These calculated values have been blurred a little, so none is exact.

[approximate HSE06 + SOC] The change in electron Schottky barrier height for arsenic substituted for silicon at site 7 (next to 2 Ti and 4 Si) in atomic layer 2 of wide sample 1 of an amorphous Ti0.50Si0.50 contact on silicon is -0.10 eV.
In the case of S in a void of the film (site 3, with 3 Ti and 2 Si as neighbours) at a contact of amorphous Ti0.62(Si,Ge)0.38 on Si0.5Ge0.5, sample 4, the change in electron Schottky barrier height from approximate r²SCAN (VASP, relaxed) is 0.19 eV.
Applied to Se for Si in plane 5 (site 3, with 1 Ge and 3 Si as neighbours) at a contact of amorphous Ti0.50(Si,Ge)0.50 on Si0.5Ge0.5, wide sample 3, approximate HSE06 + SOC gives the change in electron Schottky barrier height as -0.7 eV.
Within approximate r²SCAN (VASP, relaxed), the change in electron Schottky barrier height for Ga substituting for Ge in the amorphous layer at the Ti0.50(Si,Ge)0.50/Si0.5Ge0.5 interface (site 10, coordinated by 3 Ti, 1 Ge and 3 Si, sample 7) comes to 0.1 eV.
The change in electron Schottky barrier height that approximate r²SCAN (VASP, unrelaxed) assigns to the Se-doped a-Ti0.50(Si,Ge)0.50/Si0.5Ge0.5 contact (wide-cell sample 3, dopant on Ge site 8 in plane 5, with 1 Ge and 3 Si neighbors) is -0.6 eV.
The entry for the B-for-Si substitution at plane 2, site 1 (4-fold coordinated by Si) in a-Ti0.50Si0.50-on-Si contact sample 23 records the approximate r²SCAN (Ansatz, on VASP's structure) change in electron Schottky barrier height as about 0.10 eV.
Approximate r²SCAN (VASP, relaxed) predicts the change in electron Schottky barrier height for an amorphous Ti0.33(Si,Ge)0.67 contact on Si0.5Ge0.5 (sample 3) with Ga in place of the plane-1 Si atom at site 2 (adjacent to 1 Ti, 3 Ge and 1 Si) to be about 0.34 eV.
Method: approximate HSE06 (Ansatz, unrelaxed); property: change in electron Schottky barrier height; structure: substitutional Ga on Si site 2 (1 Ge and 3 Si neighbors) in layer 3 of the a-Ti0.50(Si,Ge)0.50/Si0.5Ge0.5 interface (sample 13); value: 0.35 eV.
The change in electron Schottky barrier height for boron substituted for silicon at site 5 (next to 3 Ti and 2 Si) in atomic layer 1 of wide sample 4 of an amorphous Ti0.50Si0.50 contact on silicon, according to approximate HSE06 + SOC, is -0.07 eV.
